Surrogate-model predictions for known or invented materials

[ML-DFT (r2SCAN)] KSb (P212121), (011) surface: ΔE_CH3* (r2SCAN) = 1.08 eV
[ML-DFT (r2SCAN)] Tm3NiScS7 (P63), at 300 K: phonon thermal conductivity of the isotopically pure crystal = 1.72 W/(m·K)
[ML-r2SCAN with HSE06 band edges] Zn3MgSe4 (P-43m), Zn on Mg's site, in the growth that favours it most (remark: further charges may be stable): defect formation energy E^f for a mid-gap Fermi level = -0.06 eV
[ML-r2SCAN with HSE06's shift] W23.5Ga5.9B3.3O33.7N33.7 glass (remark: a learned potential made the glass; this method failed a lab check): estimated Tauc gap = 2.99 eV
[ML-r2SCAN+U] MgThGe3O9 (R-3): hole effective mass m_h* = 3.8 m₀
[ML-DFT (r2SCAN)] intermetallic MoBe2 (Fd-3m), neutral vacant Mo site, at the Mo-rich extreme: formation energy = 3.84 eV
[ML-DFT (r2SCAN)] intermetallic Al4Zn5Ir9Pd16 (I4/mmm): formation energy from the elements = -0.37 eV atom⁻¹
[ML-HSE06 on a learned potential's paths] yttrium telluride (Y2Te3) (R-3m), migration of the Y vacancy, ion charge: 3, path: the easiest: barrier height for migration = 1.28 eV
[an ML model of the study of adsorption in HSE06 (starting from r2SCAN's structures)] intermetallic Ca2MoNi3 (R-3m), (10-11) facet: ΔE_ads(OH) at the HSE06 level = -1.71 eV
[ML-r2SCAN+rVV10] P-6m2 MoP(10-10) on Cmc21 Bi2SiO5(100) (remark: this method failed a lab check): interfacial work of separation = 1.36 J/m2
[ML-r2SCAN+rVV10 with HSE06 band edges] interface between Nb(110) and MgF2(110): n-type SBH = 2.53 eV
[ML-DFT (r2SCAN)] V5Cd5InIrO21 (Pmmn): shear modulus of elasticity = 35.9 GPa